According to ML-HSE06 with spin–orbit coupling, the Zn<sub>x</sub>Cd<sub>1−x</sub>Se (x = 0.4375)/In<sub>0.1875</sub>Al<sub>0.8125</sub>As<sub>0.375</sub>Sb<sub>0.625</sub> interface, strained to InP (110) (remark: this method failed a lab check) has a ΔE<sub>v</sub> (Zn<sub>0.4375</sub>Cd<sub>0.5625</sub>Se relative to In<sub>0.1875</sub>Al<sub>0.8125</sub>As<sub>0.375</sub>Sb<sub>0.625</sub>) of -1.27 eV.
According to ML-HSE06 with spin–orbit coupling, AlP0.375Sb0.625/AlAs0.5Sb0.5 on InAs(001) (remark: this method failed a lab check) has a ΔE<sub>v</sub> (AlP<sub>0.375</sub>Sb<sub>0.625</sub> relative to AlAs<sub>0.5</sub>Sb<sub>0.5</sub>) of 0.05 eV.
At the ML-HSE06 with spin–orbit coupling level, the AlAs<sub>1−x</sub>Sb<sub>x</sub> (x = 0.375)/In<sub>0.375</sub>Al<sub>0.625</sub>As<sub>0.75</sub>Sb<sub>0.25</sub> interface, strained to GaSb (001) (remark: this method failed a lab check) shows a ΔE<sub>v</sub> (AlAs<sub>0.625</sub>Sb<sub>0.375</sub> relative to In<sub>0.375</sub>Al<sub>0.625</sub>As<sub>0.75</sub>Sb<sub>0.25</sub>) of -0.02 eV.
According to ML-HSE06 with spin–orbit coupling, AlP0.375Sb0.625/In0.9375Al0.0625As0.5625Sb0.4375 on GaSb(001) (remark: this method failed a lab check) has a ΔE<sub>v</sub> (AlP<sub>0.375</sub>Sb<sub>0.625</sub> relative to In<sub>0.9375</sub>Al<sub>0.0625</sub>As<sub>0.5625</sub>Sb<sub>0.4375</sub>) of -0.34 eV.
At the ML-HSE06 with spin–orbit coupling level, the In<sub>x</sub>Ga<sub>1−x</sub>Sb (x = 0.5)/In<sub>0.125</sub>Al<sub>0.875</sub>As<sub>0.875</sub>P<sub>0.125</sub> interface, strained to AlAs<sub>0.75</sub>Sb<sub>0.25</sub> (001) (remark: this method failed a lab check) shows a ΔE<sub>v</sub> (In<sub>0.5</sub>Ga<sub>0.5</sub>Sb relative to In<sub>0.125</sub>Al<sub>0.875</sub>As<sub>0.875</sub>P<sub>0.125</sub>) of 1.60 eV.
According to ML-HSE06 with spin–orbit coupling, the MgSe<sub>1−x</sub>Te<sub>x</sub> (x = 0.25)/AlAs<sub>1−x</sub>Sb<sub>x</sub> (x = 0.875) interface, strained to GaSb (001) (remark: this method failed a lab check) has a ΔE<sub>v</sub> (MgSe<sub>0.75</sub>Te<sub>0.25</sub> relative to AlAs<sub>0.125</sub>Sb<sub>0.875</sub>) of -1.63 eV.
At the ML-HSE06 with spin–orbit coupling level, the ZnTe/Zn<sub>x</sub>Cd<sub>1−x</sub>Se (x = 0.8125) interface, strained to In<sub>0.81</sub>Al<sub>0.19</sub>As (001) (remark: this method failed a lab check) shows a ΔE<sub>v</sub> (ZnTe relative to Zn<sub>0.8125</sub>Cd<sub>0.1875</sub>Se) of 0.69 eV.
According to ML-HSE06 with spin–orbit coupling, the CdSe/ZnS<sub>1−x</sub>Te<sub>x</sub> (x = 0.625) interface, strained to InP (110) (remark: this method failed a lab check) has a ΔE<sub>v</sub> (CdSe relative to ZnS<sub>0.375</sub>Te<sub>0.625</sub>) of -0.42 eV.
According to ML-HSE06 with spin–orbit coupling, GaAs0.875P0.125/In0.6875Ga0.3125P on InP(110) (remark: this method failed a lab check) has a ΔE<sub>v</sub> (GaAs<sub>0.875</sub>P<sub>0.125</sub> relative to In<sub>0.6875</sub>Ga<sub>0.3125</sub>P) of 0.46 eV.
At the ML-HSE06 with spin–orbit coupling level, the In<sub>0.9375</sub>Ga<sub>0.0625</sub>As<sub>0.75</sub>P<sub>0.25</sub>/GaAs<sub>1−x</sub>Sb<sub>x</sub> (x = 0.3125) interface, strained to GaAs (001) (remark: this method failed a lab check) shows a ΔE<sub>v</sub> (In<sub>0.9375</sub>Ga<sub>0.0625</sub>As<sub>0.75</sub>P<sub>0.25</sub> relative to GaAs<sub>0.6875</sub>Sb<sub>0.3125</sub>) of -0.27 eV.
At the ML-HSE06 with spin–orbit coupling level, the ZnTe/In<sub>x</sub>Al<sub>1−x</sub>As (x = 0.8125) interface, strained to GaSb (001) (remark: this method failed a lab check) shows a ΔE<sub>v</sub> (ZnTe relative to In<sub>0.8125</sub>Al<sub>0.1875</sub>As) of -0.04 eV.
According to ML-HSE06 with spin–orbit coupling, the AlAs<sub>1−x</sub>Sb<sub>x</sub> (x = 0.6875)/Al<sub>x</sub>Ga<sub>1−x</sub>Sb (x = 0.6875) interface, strained to AlSb (110) (remark: this method failed a lab check) has a ΔE<sub>v</sub> (AlAs<sub>0.3125</sub>Sb<sub>0.6875</sub> relative to Al<sub>0.6875</sub>Ga<sub>0.3125</sub>Sb) of -0.20 eV.
According to ML-HSE06 with spin–orbit coupling, the InAs/Zn<sub>0.5625</sub>Mg<sub>0.4375</sub>Se<sub>0.125</sub>Te<sub>0.875</sub> interface, strained to Al<sub>0.9375</sub>Ga<sub>0.0625</sub>Sb (001) (remark: this method failed a lab check) has a ΔE<sub>v</sub> (InAs relative to Zn<sub>0.5625</sub>Mg<sub>0.4375</sub>Se<sub>0.125</sub>Te<sub>0.875</sub>) of 0.48 eV.
At the ML-HSE06 with spin–orbit coupling level, the Si<sub>0.15625</sub>Ge<sub>0.71875</sub>Sn<sub>0.125</sub>/Si<sub>1−x</sub>Ge<sub>x</sub> (x = 0.71875) interface, strained to InP (001) (remark: this method failed a lab check) shows a ΔE<sub>v</sub> (Si<sub>0.15625</sub>Ge<sub>0.71875</sub>Sn<sub>0.125</sub> relative to Si<sub>0.28125</sub>Ge<sub>0.71875</sub>) of 0.07 eV.
At the ML-HSE06 with spin–orbit coupling level, the GaAs/Hg<sub>0.375</sub>Zn<sub>0.625</sub>S<sub>0.6875</sub>Se<sub>0.25</sub>Te<sub>0.0625</sub> interface, strained to GaAs (001) (remark: this method failed a lab check) shows a ΔE<sub>v</sub> (GaAs relative to Hg<sub>0.375</sub>Zn<sub>0.625</sub>S<sub>0.6875</sub>Se<sub>0.25</sub>Te<sub>0.0625</sub>) of 0.69 eV.
According to ML-HSE06 with spin–orbit coupling, In0.875Ga0.125As/In0.8125Ga0.1875P on InP(110) (remark: this method failed a lab check) has a ΔE<sub>v</sub> (In<sub>0.875</sub>Ga<sub>0.125</sub>As relative to In<sub>0.8125</sub>Ga<sub>0.1875</sub>P) of 0.54 eV.